A fitted model's guesses (not first-principles results):

compound & symmetry & case & theory & result \\
\hline
tetragonal zirconium niobium nitride (ZrNbN$_2$) & No. 123 & - & ML-r2SCAN+rVV10 & G-modulus 158 GPa \\
orthorhombic zinc titanium oxide (Zn$_2$TiO$_4$) & No. 74 & - & ML-r2SCAN & r2SCAN high-frequency relative permittivity 5.05 \\
Ag$_2$O$_3$ (010)/Y$_2$MoO$_6$ (100) & - & - & ML-r2SCAN+rVV10 with HSE06 band edges & barrier height for holes going from Ag$_2$O$_3$ to Y$_2$MoO$_6$ -0.22 eV \\
orthorhombic lanthanum germanide (La$_3$Ge$_5$) & No. 43 & interchange of one La atom and one Ge atom, charge: 0 & ML-r2SCAN & antisite pair formation energy (nearby sites) 2.98 eV \\